Estimated by a model fitted to DFT

{"compound": "R-3m PtCoO2(0001) on I4/mmm Hf3Te2(001)", "method": "ML-predicted r2SCAN+rVV10", "separation work [J/m²]": 2.31}
{"compound": "P63/mmc Co(0001) on P-3m1 PtTe2(0001)", "method": "ML-predicted r2SCAN+rVV10", "separation work [J/m²]": 1.72}
{"compound": "Pm-3m YAg(100) on Fm-3m PbTe(100)", "method": "ML-predicted r2SCAN+rVV10", "remark": "this method failed a lab check: work of separation", "separation work [J/m²]": 1.96}
{"compound": "R-3c LaCuO3(01-12) on P63/mcm Zr5Al3C(10-10)", "method": "ML-predicted r2SCAN+rVV10", "separation work [J/m²]": 7.3}
{"compound": "cubic Ir(111)/cubic CoSi₂(110)", "method": "ML-predicted r2SCAN+rVV10", "separation work [J/m²]": 4.8}
{"compound": "cubic RuAl(110)/orthorhombic SrSnO₃(001)", "method": "ML-predicted r2SCAN+rVV10", "remark": "this method failed a lab check: work of separation", "separation work [J/m²]": 2.35}
{"compound": "Pnma TiSi(001) on Pm-3m MgAg(100)", "method": "ML-predicted r2SCAN+rVV10", "separation work [J/m²]": 2.14}
{"compound": "I4/mmm TiH2(101) on I4mm Pb2ZrTiO6(100) [perovskite (110)]", "method": "ML-predicted r2SCAN+rVV10", "remark": "this method failed a lab check: work of separation", "separation work [J/m²]": 1.33}
{"compound": "Fm-3m Co2FeSi(110) on R-3c AlF3(10-14)", "method": "ML-predicted r2SCAN+rVV10", "remark": "this method failed a lab check: work of separation", "separation work [J/m²]": 0.49}
{"compound": "cubic TiRu(100)/cubic V₃Si(110)", "method": "ML-predicted r2SCAN+rVV10", "separation work [J/m²]": 5.31}
{"compound": "cubic Co₂FeSi(110)/rhombohedral NaInSe₂(10-14)", "method": "ML-predicted r2SCAN+rVV10", "remark": "this method failed a lab check: work of separation", "separation work [J/m²]": 1.22}
{"compound": "Pm-3m NdCd(100) on Pbam Bi2Al4O9(010)", "method": "ML-predicted r2SCAN+rVV10", "remark": "this method failed a lab check: work of separation", "separation work [J/m²]": 2.51}
{"compound": "cubic InTe(111)/W(110) (Im-3m)", "method": "ML-predicted r2SCAN+rVV10", "separation work [J/m²]": 2.18}
{"compound": "cubic SrHg(110)/cubic Ta(110)", "method": "ML-predicted r2SCAN+rVV10", "separation work [J/m²]": 2.06}
{"compound": "Pnma CaZrO3(010) on Cmcm AgCuS(010)", "method": "ML-predicted r2SCAN+rVV10", "separation work [J/m²]": 0.54}
{"compound": "tetragonal CrO₂(110)/cubic KMgF₃(110)", "method": "ML-predicted r2SCAN+rVV10", "remark": "this method failed a lab check: work of separation", "separation work [J/m²]": 0.43}